| Formula | Symmetry | System | Method | Remark | Ionization potential [eV] |
|---|---|---|---|---|---|
| C$_{7}$H$_{10}$BrNO$_{4}$S(011) | P$\bar{1}$, #2 | from the bulk band edges | ML-DFT-r2SCAN | - | 6.28 |
| BaPr2CoS5 | I4/mcm | (114) surface, from the bulk band edges | ML-DFT-HSE06 | 4f levels left out | 5.88 |